Estimates for ideal, clean interfaces

With surrogate r2SCAN+rVV10, we obtain for the monoclinic Ga4GeO8(20-1)/tetragonal BaHI(001) interface a work of separation per unit area of 0.33 J m-2.

With surrogate r2SCAN+rVV10, we obtain for the tetragonal W2B(101)/hexagonal BeO(11-20) interface (remark: this method failed a lab check: work of separation) a work of separation per unit area of 1.14 J m-2.

With surrogate r2SCAN+rVV10, we obtain for R3m InSe(0001) on Immm Rb2PtS2(001) a work of separation per unit area of 0.32 J m-2.

Calculations on the hexagonal MnBi(10-10)/cubic YRh2(110) interface with surrogate r2SCAN+rVV10 yield a work of separation per unit area of 2.51 J m-2.

Calculations on the hexagonal TaGe2(0001)/rhombohedral Bi2Se3(0001) interface with surrogate r2SCAN+rVV10 (remark: this method failed a lab check: work of separation) yield a work of separation per unit area of 0.94 J m-2.

With surrogate r2SCAN+rVV10, we obtain for the hexagonal Mg(0001)/cubic Na2S(110) interface (remark: this method failed a lab check: work of separation) a work of separation per unit area of 0.53 J m-2.

Calculations on the monoclinic V2O5(001)/cubic SrO(100) interface with surrogate r2SCAN+rVV10 yield a work of separation per unit area of 0.61 J m-2.

Calculations on P63/mmc Cd(10-10) on C2/m Al2O3(100) with surrogate r2SCAN+rVV10 (remark: this method failed a lab check: work of separation) yield a work of separation per unit area of 0.44 J m-2.

With surrogate r2SCAN+rVV10, we obtain for the cubic CoSi(100)/orthorhombic RuAs2(101) interface (remark: this method failed a lab check: work of separation) a work of separation per unit area of 2.9 J m-2.

Calculations on the hexagonal Ti3Al(0001)/monoclinic MoO2(010) interface with surrogate r2SCAN+rVV10 yield a work of separation per unit area of 4.35 J m-2.

With surrogate r2SCAN+rVV10, we obtain for the cubic VRh3(100)/rhombohedral Sb(0001) interface a work of separation per unit area of 2.49 J m-2.

Calculations on the cubic NiSi2(110)/orthorhombic CaTiO3(010) interface with surrogate r2SCAN+rVV10 (remark: this method failed a lab check: work of separation) yield a work of separation per unit area of 0.97 J m-2.

Calculations on Fd-3m LaRu2(111) on P63/mmc WB2(0001) with surrogate r2SCAN+rVV10 yield a work of separation per unit area of 4.15 J m-2.

Calculations on the hexagonal Ti(0001)/cubic Au(110) interface with surrogate r2SCAN+rVV10 yield a work of separation per unit area of 4.06 J m-2.

Calculations on the hexagonal Ti3AlC2(0001)/hexagonal Lu(0001) interface with surrogate r2SCAN+rVV10 yield a work of separation per unit area of 3.24 J m-2.

With surrogate r2SCAN+rVV10, we obtain for the Al(111)/TaSi2(10−11) (C40 structure) interface (remark: this method has passed no lab check, and failed one on pairs that react) an interface separation energy of 2.55 J m-2.

With surrogate r2SCAN+rVV10, we obtain for the tetragonal LaOF(101)/cubic Rb2O(111) interface a work of separation per unit area of 0.32 J m-2.

With surrogate r2SCAN+rVV10, we obtain for the cubic LiZn(100)/cubic ScPtSb(110) interface (remark: this method failed a lab check: work of separation) a work of separation per unit area of 1.72 J m-2.

With surrogate r2SCAN+rVV10, we obtain for I4/m Hf5Te4(110) on P-3m1 Ag2BaS2(0001) (remark: this method failed a lab check: work of separation) a work of separation per unit area of 0.76 J m-2.

With surrogate r2SCAN+rVV10, we obtain for the tetragonal In(101)/tetragonal YSi2(001) interface a work of separation per unit area of 1.27 J m-2.

Calculations on the cubic YH2(111)/trigonal Ni2In3(0001) interface with surrogate r2SCAN+rVV10 yield a work of separation per unit area of 1.54 J m-2.

With surrogate r2SCAN+rVV10, we obtain for the orthorhombic NiB(010)/cubic VTc(111) interface a work of separation per unit area of 4.4 J m-2.

Calculations on the TaN(10-10) [P-6m2]/orthorhombic Rb2PtS2(011) interface with surrogate r2SCAN+rVV10 (remark: this method failed a lab check: work of separation) yield a work of separation per unit area of 0.55 J m-2.

Calculations on the cubic Ta(100)/orthorhombic CaCl2(100) interface with surrogate r2SCAN+rVV10 (remark: this method failed a lab check: work of separation) yield a work of separation per unit area of 0.63 J m-2.

With surrogate r2SCAN+rVV10, we obtain for the tetragonal Pd4S(110)/cubic C(111) interface (remark: this method failed a lab check: work of separation) a work of separation per unit area of 4.01 J m-2.

With surrogate r2SCAN+rVV10, we obtain for C2/c LaNbO4(010) on P63mc GaN(11-20) a work of separation per unit area of 2 J m-2.

With surrogate r2SCAN+rVV10, we obtain for the hexagonal MgB2(10-11)/rhombohedral RbTbSe2(10-14) interface (remark: this method failed a lab check: work of separation) a work of separation per unit area of 0.76 J m-2.

Calculations on the tetragonal Hf2Ge(112)/orthorhombic Pd3B(010) interface with surrogate r2SCAN+rVV10 yield a work of separation per unit area of 4.35 J m-2.

With surrogate r2SCAN+rVV10, we obtain for the tetragonal Nb4N5(001)/tetragonal CoPt(001) interface a work of separation per unit area of 2.73 J m-2.

Calculations on P63/mmc Ta3AlC2(0001) on C2/m AlNbO4(001) with surrogate r2SCAN+rVV10 (remark: this method failed a lab check: work of separation) yield a work of separation per unit area of 2.05 J m-2.

With surrogate r2SCAN+rVV10, we obtain for P-3m1 HfTe2(0001) on Pnma SnS(100) (remark: this method failed a lab check: work of separation) a work of separation per unit area of 0.33 J m-2.

Calculations on Fm-3m CoSi2(111) on P3121 IrGe4(10-11) with surrogate r2SCAN+rVV10 yield a work of separation per unit area of 2.24 J m-2.